Compound; Theory; Remark; Barrier height for holes going from Al0.75Ga0.25As to InAs0.0625P0.9375 [eV]
Al0.75Ga0.25As/InAs0.0625P0.9375 on AlP0.5625Sb0.4375(001); ML-HSE06+SOC; this method failed a lab check; -0.01